Estimates for ideal, clean interfaces

orthorhombic BaCO₃(001) on a tetragonal CuGaS₂(103) substrate
functional: estimated r²SCAN+rVV10
work of separation: 0.36 J/m²

monoclinic Ga₄GeO₈(001) on an orthorhombic Rb₂S₃(110) substrate
functional: estimated r²SCAN+rVV10
work of separation: 0.76 J/m²

Pnma HfSi(210) on R-3m NaYS2(0001)
functional: estimated r²SCAN+rVV10
remark: this method failed a lab check: work of separation
work of separation: 0.32 J/m²

Ag(111)/rock salt-structured ZrC(001) stack
functional: estimated r²SCAN+rVV10
remark: this method has passed no lab check, and failed one on pairs that react
work of separation: 1.57 J/m²

TiSi₂(001) [Fddd] on a cubic CdS(111)A substrate
functional: estimated r²SCAN+rVV10
remark: this method failed a lab check: work of separation
work of separation: 1.33 J/m²

cubic NbRh₃(110) on a cubic GaAs(100) substrate
functional: estimated r²SCAN+rVV10
remark: this method failed a lab check: work of separation
work of separation: 4 J/m²

Pm-3m NiAl(110) on Cc BiScO3(010)
functional: estimated r²SCAN+rVV10
remark: this method failed a lab check: work of separation
work of separation: 1.76 J/m²

cubic Ni(111) on a rhombohedral MgTiO₃(011̄2) substrate
functional: estimated r²SCAN+rVV10
remark: this method failed a lab check: work of separation
work of separation: 1.41 J/m²

rhombohedral PtCoO₂(0001) on a cubic CdF₂(111) substrate
functional: estimated r²SCAN+rVV10
remark: this method failed a lab check: work of separation
work of separation: 1.93 J/m²

orthorhombic IrGe(011) on an orthorhombic Te₂SO₇(010) substrate
functional: estimated r²SCAN+rVV10
remark: this method failed a lab check: work of separation
work of separation: 0.32 J/m²

cubic Au(100) on a tetragonal ThCl₄(001) substrate
functional: estimated r²SCAN+rVV10
remark: this method failed a lab check: work of separation
work of separation: 0.36 J/m²

rhombohedral RbSmSe₂(0001) on a cubic Xe(100) substrate
functional: estimated r²SCAN+rVV10
work of separation: 0.11 J/m²